Values estimated by a neural network for materials that may not exist (not first-principles results).

Calculations on the Si1−xGex (x = 0.65625)–Si1−xGex (x = 0.375) heterointerface, strained to Si0.78125Ge0.21875 (001) with ML-HSE06 + SOC (remark: this method failed a lab check) yield a conduction band step from Si0.34375Ge0.65625 to Si0.625Ge0.375 of -0.1 eV.
With ML-HSE06 + SOC, we obtain for AlAs0.4375Sb0.5625/Zn0.375Cd0.625S0.3125Se0.6875 on GaAs(001) (remark: this method failed a lab check) a conduction band step from AlAs0.4375Sb0.5625 to Zn0.375Cd0.625S0.3125Se0.6875 of -0.6 eV.
With ML-HSE06 + SOC, we obtain for the CdSe–MgSe heterointerface, strained to Al0.8125Ga0.1875Sb (001) (remark: this method failed a lab check) a conduction band step from CdSe to MgSe of 1.3 eV.
With ML-HSE06 + SOC, we obtain for the In0.375Ga0.625As0.6875Sb0.3125–AlxGa1−xSb (x = 0.375) heterointerface, strained to GaSb (001) (remark: this method failed a lab check) a conduction band step from In0.375Ga0.625As0.6875Sb0.3125 to Al0.375Ga0.625Sb of 1.0 eV.
With ML-HSE06 + SOC, we obtain for the InxGa1−xAs (x = 0.25)–In0.0625Al0.25Ga0.6875As0.5P0.5 heterointerface, strained to InP (001) (remark: this method failed a lab check) a conduction band step from In0.25Ga0.75As to In0.0625Al0.25Ga0.6875As0.5P0.5 of 0.5 eV.
Calculations on In0.75Ga0.25As0.5Sb0.5/In0.375Al0.625As on GaSb(001) with ML-HSE06 + SOC (remark: this method failed a lab check) yield a conduction band step from In0.75Ga0.25As0.5Sb0.5 to In0.375Al0.625As of 0.5 eV.
With ML-HSE06 + SOC, we obtain for the In0.1875Ga0.8125As0.25Sb0.75–In0.5625Ga0.4375As0.625Sb0.375 heterointerface, strained to GaSb (001) (remark: this method failed a lab check) a conduction band step from In0.1875Ga0.8125As0.25Sb0.75 to In0.5625Ga0.4375As0.625Sb0.375 of -0.3 eV.
Calculations on the In0.5Al0.3125Ga0.1875As–In0.8125Al0.125Ga0.0625As heterointerface, strained to In0.125Al0.875Sb (001) with ML-HSE06 + SOC (remark: this method failed a lab check) yield a conduction band step from In0.5Al0.3125Ga0.1875As to In0.8125Al0.125Ga0.0625As of -0.2 eV.